ML-r2SCAN with HSE06 band edges gives an Au2Bi/Ge(100) Schottky contact (remark: this method failed a lab check) an electron barrier of 0.63 eV.

ML-r2SCAN with HSE06 band edges gives a K/AlGaN2(0001) Schottky contact (remark: this method failed a lab check) an electron barrier of 0.52 eV.

ML-r2SCAN with HSE06 band edges predicts that an AuCu/c-BN(110) Schottky contact (remark: this method failed a lab check) has an electron barrier of 2.52 eV.

ML-r2SCAN with HSE06 band edges gives Cr3Ga on InP(001) (remark: this method failed a lab check) an electron barrier of 0.36 eV.

ML-r2SCAN with HSE06 band edges predicts that NbNi3 on GaN(0001) (remark: this method failed a lab check) has an electron barrier of 1.04 eV.

ML-r2SCAN with HSE06 band edges gives a ZrZn/InGaP2(110) Schottky contact (remark: this method failed a lab check) an electron barrier of 0.74 eV.

ML-r2SCAN with HSE06 band edges predicts that a LaTe/6H-SiC(000-1) Schottky contact (remark: this method failed a lab check) has an electron barrier of 2.40 eV.

ML-r2SCAN with HSE06 band edges gives a Be4B/GaN(000-1) Schottky contact (remark: this method failed a lab check) an electron barrier of 0.50 eV.

ML-r2SCAN with HSE06 band edges predicts that Mo3Os on InGaP2(001) (remark: this method failed a lab check) has an electron barrier of 0.81 eV.

ML-r2SCAN with HSE06 band edges predicts that a ReO3/c-BN(110) Schottky contact (remark: this method failed a lab check) has an electron barrier of 4.35 eV.

ML-r2SCAN with HSE06 band edges gives Pd2As on 4H-SiC(000-1) (remark: this method failed a lab check) an electron barrier of 1.07 eV.

ML-r2SCAN with HSE06 band edges predicts that a Co2Si/diamond(111) Schottky contact (remark: this method failed a lab check) has an electron barrier of 4.34 eV.

ML-r2SCAN with HSE06 band edges gives V3Pt on AlN(0001) (remark: this method failed a lab check) an electron barrier of 2.61 eV.

ML-r2SCAN with HSE06 band edges gives Y2C on InAlAs2(001) (remark: this method failed a lab check) an electron barrier of 0.10 eV.

ML-r2SCAN with HSE06 band edges gives CaMg2 on ZnO(10-10) (remark: this method failed a lab check) an electron barrier of -0.17 eV.

ML-r2SCAN with HSE06 band edges predicts that a CoAl/3C-SiC(110) Schottky contact (remark: this method failed a lab check) has an electron barrier of 0.55 eV.

ML-r2SCAN with HSE06 band edges predicts that a WIr3/Ge(111) Schottky contact (remark: this method failed a lab check) has an electron barrier of 0.64 eV.

ML-r2SCAN with HSE06 band edges gives GdSi on ZnO(0001) (remark: this method failed a lab check; 4f levels left out) an electron barrier of -0.67 eV.

ML-r2SCAN with HSE06 band edges gives a Fe/AlGaN2(10-10) Schottky contact (remark: this method failed a lab check) an electron barrier of 1.93 eV.

ML-r2SCAN with HSE06 band edges predicts that an YAu/InAs(100) Schottky contact (remark: this method failed a lab check) has an electron barrier of -0.68 eV.

ML-r2SCAN with HSE06 band edges gives Ni2P on β-Ga2O3(-201) (remark: this method failed a lab check) an electron barrier of 0.65 eV.

ML-r2SCAN with HSE06 band edges gives a TiZn3/Si(111) Schottky contact, with La segregation (remark: this method failed a lab check) an electron barrier of 0.26 eV.

ML-r2SCAN with HSE06 band edges gives LaIr2 on AlGaN2(000-1) (remark: this method failed a lab check) an electron barrier of 2.43 eV.

ML-r2SCAN with HSE06 band edges gives ZrB12 on ZnTe(110) (remark: this method failed a lab check) an electron barrier of 0.88 eV.

ML-r2SCAN with HSE06 band edges gives YGe on InP(001) (remark: this method failed a lab check) an electron barrier of 0.11 eV.

ML-r2SCAN with HSE06 band edges predicts that Yb on α-Ga2O3(0001) (remark: this method failed a lab check) has an electron barrier of -0.08 eV.

ML-r2SCAN with HSE06 band edges predicts that AuIn2 on β-Ga2O3(100) (remark: this method failed a lab check) has an electron barrier of 0.42 eV.

ML-r2SCAN with HSE06 band edges gives a Sc3CoC4/BAs(110) Schottky contact (remark: this method failed a lab check) an electron barrier of 1.41 eV.

ML-r2SCAN with HSE06 band edges gives a Mg2Y/AlGaAs2(110) Schottky contact (remark: this method failed a lab check) an electron barrier of 0.69 eV.

ML-r2SCAN with HSE06 band edges predicts that a CoZn13/ZnTe(001) Schottky contact (remark: this method failed a lab check) has an electron barrier of 1.08 eV.

ML-r2SCAN with HSE06 band edges predicts that an ErPt3/SiGe(110) Schottky contact (remark: this method failed a lab check; 4f levels left out) has an electron barrier of 0.80 eV.

ML-r2SCAN with HSE06 band edges gives CuSe2 on GaSb(001) (remark: this method failed a lab check) an electron barrier of 0.40 eV.